Surrogate-model predictions

Task: estimate the surrogate r2SCAN+rVV10 result for SrAgP(10-14) [P6₃/mmc]/PbSe(100) [Fm-3m].
Answer: work of separation 1.02 J m⁻²

Q: What does surrogate r2SCAN+rVV10 give for P42/mnm SnO2(100) on P63/mmc BaAgSb(10-12)?
A: The work of separation is 1.14 J m⁻².

Q: What does surrogate r2SCAN+rVV10 give for TaB₂(10-11) [P6/mmm]/YPd₃(100) [Pm-3m]?
A: The work of separation is 3.4 J m⁻².

Q: What does surrogate r2SCAN+rVV10 give for Fm-3m LaBi(100) on P-3m1 TiTe2(0001)?
A: The work of separation is 0.67 J m⁻².

Task: estimate the surrogate r2SCAN+rVV10 result for Imm2 Cu2GeTe3(121) on P4/nmm ZrS(001).
Answer: work of separation 0.69 J m⁻²

Q: What does surrogate r2SCAN+rVV10 give for Fd-3m PrMg2(111) on Fm-3m DyH2(111)?
A: The work of separation is 1.35 J m⁻².

Q: What does surrogate r2SCAN+rVV10 give for MoP(0001) [P-6m2]/Ho(10-11) [P6₃/mmc]?
A: The work of separation is 3.94 J m⁻².

Q: What does surrogate r2SCAN+rVV10 give for ZrN(100) [Fm-3m]/Nb₂Se₉(001) [P-1] (remark: this method failed a lab check: work of separation)?
A: The work of separation is 1.2 J m⁻².

Q: What does surrogate r2SCAN+rVV10 give for NdB₆(111) [Pm-3m]/TmAu(110) [Pm-3m]?
A: The work of separation is 2.18 J m⁻².

Q: What does surrogate r2SCAN+rVV10 give for PtAl(110) [P2₁3]/ScAlO₃(100) [Pnma] (remark: this method failed a lab check: work of separation)?
A: The work of separation is 2.05 J m⁻².

Task: estimate the surrogate r2SCAN+rVV10 result for Ru₄Si₃(010) [Pnma]/SnWO₄(010) [Pnna] (remark: this method failed a lab check: work of separation).
Answer: work of separation 1.03 J m⁻²

Q: What does surrogate r2SCAN+rVV10 give for Fm-3m LiCl(100) on P63/mmc Na3P(0001)?
A: The work of separation is 0.33 J m⁻².

Q: What does surrogate r2SCAN+rVV10 give for ZrRh₃(111) [Pm-3m]/Pt₃Si(11-1) [C2/m]?
A: The work of separation is 4.6 J m⁻².

Q: What does surrogate r2SCAN+rVV10 give for Tc(0001) [P6₃/mmc]/AgGaTe₂(110) [I-42d] (remark: this method failed a lab check: work of separation)?
A: The work of separation is 2.05 J m⁻².

Q: What does surrogate r2SCAN+rVV10 give for Ta₆S(001) [C2/c]/DyH₂(110) [Fm-3m]?
A: The work of separation is 2.53 J m⁻².

Task: estimate the surrogate r2SCAN+rVV10 result for Ni₂In₃(10-10) [P-3m1]/Nb₃Sn(100) [Pm-3n].
Answer: work of separation 3.46 J m⁻²